Estimates from a network trained on simulations for materials that may not exist (not first-principles results).

Compound & Symmetry & Case & Functional & Remark & Result \\
\hline
a-Lu$_{2}$O$_{3}$–Y$_{2}$O$_{3}$–Al$_{2}$O$_{3}$ (66 mol% Lu$_{2}$O$_{3}$, 22 mol% Y$_{2}$O$_{3}$, 12 mol% Al$_{2}$O$_{3}$) & - & - & ML-r2SCAN with HSE06's shift & a learned potential made the glass; this method failed a lab check & estimated Tauc gap 5.14 eV \\
amorphous Al$_{0.5}$Si$_{0.5}$O$_{1.07}$N$_{0.46}$ deposited on GaN & - & - & ML-r2SCAN with hybrid band edges & a learned potential made the glass; this method failed a lab check & electron barrier 2.92 eV \\
a-HfO$_{2}$–PbO–Bi$_{2}$O$_{3}$–SiO$_{2}$ (61.4 mol% HfO$_{2}$, 22.2 mol% PbO, 5.8 mol% Bi$_{2}$O$_{3}$, 10.6 mol% SiO$_{2}$) & - & - & ML-r2SCAN+rVV10 & a learned potential made the glass & Young's modulus 84 GPa \\
AgZn4In & F-43m & (331) surface & ML-r2SCAN meta-GGA & - & surface energy 0.58 J/m² \\